Estimates, from a fitted model

Columns: ML-estimated Debye characteristic temperature [kelvin]; ML-estimated melting point [K]; ML-estimated formation enthalpy [eV/at.]
TiSn2Au, 221, 1186, -0.34
Rb3Ag8S6, 175, 1023, -0.50
Dy1.95Ho0.05Se3, 236, 1893, -2.10
Ta3Al, 240, 2296, -0.16
MgS2, 452, 1290, -1.17
CrAs2, 431, 1324, -0.22
Y2Ni2Pt, 265, 1483, -0.71
NdTi2B2Os, 402, 1984, -0.65